The following values are all machine-learning estimates of the named functional's results, rather than calculations or measurements. Some random noise has been added.

Property: best-site segregation energy (interface minus semiconductor interior); system: a single iron interstitial at the plane of contact between Cd and SiGe(110) (remark: an idealized interface); surrogate r²SCAN value: -0.6 eV.
The surrogate r²SCAN value of the interfacial dopant segregation energy for substitutional tellurium where Os (hcp) meets Si(110) (remark: an idealized interface) is about -1.7 eV.
Note that the surrogate r²SCAN segregation energy per atom (most stable interface position minus a position inside the semiconductor) for a single aluminum atom replacing Si at the Si(110) face beneath a layer of WNi4 (remark: an idealized interface) is -1.2 eV.
For the bulk-to-interface segregation energy for selenium occupying one Ge site at the interface of Ge(111) with an overlayer of TiGe2 (remark: an idealized interface), the surrogate r²SCAN value is -2.7 eV.
The interface segregation energy (referenced to the dopant inside the semiconductor, negative if the best interface site attracts it) for the iron interstitial placed at the MoAl5 (relaxed from COD 1522874)-on-Si(111) interface (remark: an idealized interface), according to surrogate r²SCAN, is about -3.1 eV.
[surrogate r²SCAN] The segregation energy (minimum dopant energy over interface sites minus its energy within the semiconductor) for zinc at an interstitial site at the buried interface of Pt (fcc)-covered Ge(001) (remark: an idealized interface) is -2.4 eV.
Within the surrogate r²SCAN approximation, the bulk-to-interface transfer energy (dopant energy at the best interface site minus that in the semiconductor) for an interface between Au2Ga and Si(110) containing a single magnesium atom replacing Si (remark: an idealized interface) takes the value -1.7 eV.
The best-site segregation energy obtained with surrogate r²SCAN for an interstitial chromium atom located at the Si(110)/Nb boundary (remark: an idealized interface) is about -2.27 eV.
With exchange and correlation described by surrogate r²SCAN, the segregation energy (dopant energy at the best interface site minus that inside the semiconductor) for the Li_i defect at the junction of HfN and Si(110) (remark: an idealized interface) is -0.94 eV.
Here the segregation energy for a single niobium interstitial at the interface of Fe3Si on Si(111) (remark: an idealized interface) is given by surrogate r²SCAN as -3.0 eV.
